Formula & Symmetry & System & Functional & Remark & Result \\
\hline
GaCsAs$_4$ & Pnma, #62 & S-for-As substitution (S$_\text{As}$) & ML-r2SCAN+rVV10 with HSE06 band edges & further charges may be stable & (0/-1) defect level above the top of the valence band 0.79 eV \\
ScZr2Ti2 & P4/mbm & - & ML-DFT-r2SCAN & - & predicted VBM–CBM gap 0.00 eV \\
InCsTe$_2$ & I$\bar{4}$2d, #122 & - & ML-DFT-r2SCAN & - & isotopically pure average lattice thermal conductivity at 300 K (r2SCAN, BTE) 0.44 W/(m K) \\
Pb2TeI2 & R-3m & (0001) surface & ML-r2SCAN+rVV10 & - & IP 6.07 eV \\